# Surrogate-model predictions

ML-HSE06 hybrid DFT run on RbSbS₂(134̄4) slab (R3̄, #148), from the bulk band edges finished: ionization energy = 4.98 eV
ML-r²SCAN+rVV10 with HSE06 band edges run on Cu₂Ge₂Te₃Se (C2, #5), Mg in an interstitial position, in the growth that favours it most (remark: further charges may be stable) finished: formation energy with Fermi level in mid gap = 2.23 eV
an ML model of a dielectric-dependent hybrid+SOC run on PbTiO₃/La₀.₅Bi₀.₅GaO₃ heterojunction, strained to SrTiO₃ (001) (remark: this method failed a lab check) finished: hole barrier from the first layer into the second = 0.50 eV
ML-r2SCAN meta-GGA run on Au₆Mn₂Sb (C2/m, #12) finished: plasma frequency = 4.44 eV
ML-r²SCAN with hybrid band edges run on Si covered by a-Tb₂O₃ (remark: a learned potential made the glass; this method failed a lab check; 4f levels left out) finished: electron barrier = 1.46 eV
ML-r2SCAN meta-GGA run on Cs₂RbKI₄(001) slab (P2/m, #10) finished: surface energy = 0.12 J/m2
ML-r²SCAN+rVV10 run on amorphous Sn84H16 at 2.146 g/cm³ (remark: a learned potential made the glass) finished: formation energy = 0.20 eV/atom
ML-r²SCAN+rVV10 run on Mg₂TiO₃(O₂)₂ (Pnma, #62) finished: predicted band gap = 2.97 eV
an ML model of the study of adsorption in HSE06 (starting from r²SCAN's structures) run on Ca₄Au₅Ge₂(231) slab (Amm2, #38) finished: adsorption energy of HCOO by HSE06 = -2.86 eV
ML-r2SCAN meta-GGA run on a-Sb₇₃Ga₁₅P₁₂ (remark: a learned potential made the glass) finished: static dielectric constant = 32.5
ML-r²SCAN with HSE06 band edges run on HgP₂ (C2/c, #15), missing P atom, in the growth that favours it most (remark: further charges may be stable) finished: formation energy with Fermi level in mid gap = 1.52 eV
ML-r2SCAN meta-GGA run on LiFeO2 (R-3m), (21-34) surface finished: ionization energy = 4.74 eV
ML-r²SCAN+U run on Na₅Ti₃F₁₄ (P4/mnc, #128) (remark: without LO-TO splitting) finished: top optical phonon = 614 cm-1
ML-r2SCAN meta-GGA run on a-SnO₂-Ga₂O₃-ZnO (33.9 mol% ZnO and 21.2 mol% Ga₂O₃, balance SnO₂) (remark: a learned potential made the glass) finished: static dielectric constant = 13.6
ML-r2SCAN meta-GGA run on LaCo₄Sn₂GePt₃(010) slab (P1, #1) finished: surface energy = 1.16 J/m2
ML-r²SCAN with HSE06 band edges run on CaAg on diamond(111) (remark: this method failed a lab check) finished: electron barrier = 4.05 eV